Task: estimate the ML-r2SCAN+U+rVV10 result for monoclinic EuI₄Mg in #10.
Answer: electron effective mass 0.59 m0

Task: estimate the ML-r2SCAN with HSE06 band edges result for NbC on c-BN(110) (remark: this method failed a lab check).
Answer: n-type Schottky barrier 2.90 eV

Task: estimate the ML-r2SCAN+rVV10 result for Er12Bi3Pd3C2N2 in P2/m.
Answer: bare plasma frequency ωpl 2.02 eV

Q: What does ML-r²SCAN give for a neutral missing Al atom (v_Al) in cubic AlN₄Ti₃ in #221 (Al-rich)?
A: The energy of formation is -0.55 eV.

Q: What does ML-G0W0 with spin-orbit coupling give for monoclinic As₂Cd₂HgO₈Sr₅ in #10?
A: The predicted band gap is 1.95 eV.

Q: What does ML-r²SCAN give for a (10-11)-oriented rhombohedral La₂Rh₇ surface in #166?
A: The specific surface energy is 1.71 J/m^2.

Task: estimate the ML-r2SCAN+rVV10 result for double-layer VS₂Br₂ (remark: this method failed a lab check).
Answer: interlayer separation energy 0.220 J/m^2

Task: estimate the ML-r2SCAN+rVV10 result for double-layer ScPSe₄ (remark: this method failed a lab check).
Answer: interlayer separation energy 0.249 J/m^2

Q: What does ML-r2SCAN+rVV10 give for the Na (110)/C49-structured TiSi₂ (010) interface (remark: this method failed a lab check)?
A: The work of separation (WoS) is 1.13 J/m^2.

Task: estimate the ML-r2SCAN with HSE06 band edges result for V on La's site in LaHf2AgGe3O12 in P1 (remark: further charges may be stable).
Answer: trap level Et − Ev (0/-) 2.98 eV

Q: What does ML-r²SCAN give for melt-quenched amorphous Si₀.₇₂Al₀.₂₈Ox (remark: a learned potential made the glass)?
A: The predicted Eg including tail states is 4.85 eV.

Task: estimate the ML-r²SCAN result for tetragonal Li₂Rh₂SbTlZr₂ in #115.
Answer: bulk modulus B 131 GPa

Q: What does ML-r2SCAN+rVV10 give for Mo₃Ge (100) (Pm-3n)/Ca₂AsI (10-14) (R-3m), fit 2 (remark: this method failed a lab check)?
A: The work of interfacial separation is 1.46 J/m^2.

Task: estimate the ML-r2SCAN+rVV10 result for melt-quenched amorphous SnScZnOx (Sn:Sc:Zn = 82:12:6) (remark: a learned potential made the glass).
Answer: dens. 6.28 g/cm3

Task: estimate the ML-r2SCAN+rVV10 result for the Pt (111)/α-cristobalite-structured SiO₂ (101) interface (remark: this method failed a lab check).
Answer: work of separation (WoS) 0.39 J/m^2

Task: estimate the ML-r2SCAN, quasi-harmonic to first order result for orthorhombic Be₂O₄Si in #58.
Answer: mean linear thermal expansion coefficient at 300 K from r2SCAN 6.0 ppm/K

Task: estimate the ML-r²SCAN result for a (112)-oriented tetragonal CaO₂ surface in #139 (from the bulk band edges).
Answer: valence band maximum below the vacuum level 4.49 eV

Q: What does ML-r2SCAN+rVV10 give for a (11-20)-oriented rhombohedral HfRh₂Sr surface in #160?
A: The electron work function is 3.28 eV.

Q: What does ML-r²SCAN give for trigonal Al₉Li₁₇N₁₈ in #156?
A: The bulk modulus B is 118 GPa.

Q: What does ML-r2SCAN+rVV10 give for double-layer Ti₂PSe₂ (remark: this method failed a lab check)?
A: The interlayer separation energy is 0.374 J/m^2.

Q: What does ML-r²SCAN give for Sc solute in Ti at 550 K?
A: The Gibbs free energy of grain boundary segregation is -0.12 eV.

Task: estimate the ML-r2SCAN+rVV10 with HSE06 band edges result for the Y₆WO₁₂ (11-20) (R-3)/SrN₆ (001) (Fddd) interface.
Answer: VBM of Y₆WO₁₂ relative to SrN₆ 0.79 eV

Q: What does ML-r²SCAN give for melt-quenched amorphous indium zinc gallium oxide (In₀.₆₇Zn₀.₂Ga₀.₁₃O₁.₄) (remark: a learned potential made the glass)?
A: The DC dielectric constant is 15.2.

Task: estimate the ML-r2SCAN with HSE06's shift result for melt-quenched amorphous Ga–Si–Te–Se (4 at.% Ga, 15 at.% Si, 79 at.% Te and 2 at.% Se) (remark: a learned potential made the glass; this method failed a lab check).
Answer: predicted Eg (Tauc) 0.78 eV